A fitted model's guesses for possibly hypothetical materials.

crystal & symmetry & case & functional & ionization potential (IP) [eV] \\
\hline
MgLiAs$_3$O$_9$ & P4$_2$/nmc & (001) surface & ML-DFT-r2SCAN & 7.35 \\